crystal, method, remark, Schottky barrier height for electrons [eV]
Nb₃Pt/GaSb (001) stack, ML-r2SCAN with HSE06 band edges, this method failed a lab check, 0.42
Pt₃Ga/BeTe (001) stack, ML-r2SCAN with HSE06 band edges, this method failed a lab check, 1.95